crystal	space group	method	rigidity modulus [GPa]
Ca<sub>4</sub>V<sub>2</sub>O<sub>9</sub> (calcium vanadium oxide)	P-1, no. 2	ML-r2SCAN+U	31.1
Ni3As5	Cmc21	ML-r2SCAN	60
intermetallic Mg<sub>4</sub>AgGa<sub>3</sub>	R-3m, no. 166	ML-r2SCAN	20.1
Mg3As4O12F2	C2/c	ML-r2SCAN	48.8
Sr<sub>2</sub>Pd<sub>3</sub>Si (strontium palladium silicide)	R-3m, no. 166	ML-r2SCAN	28.2
Cd<sub>10</sub>P<sub>6</sub>O<sub>24</sub>S	P-3, no. 147	ML-r2SCAN	35.6
PPdPt	P-3m1, no. 164	ML-r2SCAN	39.5
intermetallic Mn<sub>3</sub>Fe<sub>2</sub>Ag<sub>3</sub>	Fd-3m, no. 227	ML-r2SCAN	39.2
intermetallic Ba<sub>2</sub>GaNiBi<sub>8</sub>	I4mm, no. 107	ML-r2SCAN+rVV10	11.9
LiCaP (lithium calcium phosphide)	Imm2, no. 44	ML-r2SCAN	39.5
Hf2NiGeSi	Fm-3m	ML-r2SCAN	78
PbRhTaSe<sub>4</sub> (lead rhodium tantalum selenide)	P1, no. 1	ML-r2SCAN	21.4